Estimates for ideal, clean interfaces

When P-1 Nb2Se9(001) on P-4m2 InGaAs2(001) [zincblende (100)] is calculated with surrogate r2SCAN+rVV10, the work of separation is 0.5 J/m^2. We ran surrogate r2SCAN+rVV10 on V(110) on N-ended Ta2N(−12−11) (ε-Fe2N structure) (remark: this method has passed no lab check, and failed one on pairs that react) and found that its work of separation is 4.7 J/m^2. When the β-Ta2N (10-10)/hexagonal Zr (10-10) interface is calculated with surrogate r2SCAN+rVV10, the work of separation is 4.7 J/m^2. When the fcc Cu (111)/cubic YbHg (110) interface is calculated with surrogate r2SCAN+rVV10, the work of separation is 2.5 J/m^2. We ran surrogate r2SCAN+rVV10 on the hexagonal V2AlC (0001)/orthorhombic Ir2Si (010) interface and found that its work of separation is 5.8 J/m^2. We ran surrogate r2SCAN+rVV10 on Au (111) on a PbO (001) (litharge type) substrate (remark: this method failed a lab check: a work of adhesion's change between two substrates) and found that its work of separation is 0.7 J/m^2. We ran surrogate r2SCAN+rVV10 on the tetragonal TiAlN2 (001) [rock salt (100)]/cubic AcH2 (110) interface and found that its work of separation is 1.3 J/m^2. When the tetragonal Pd4Se (100)/orthorhombic CoGe2 (201) interface is calculated with surrogate r2SCAN+rVV10, the work of separation is 3.3 J/m^2.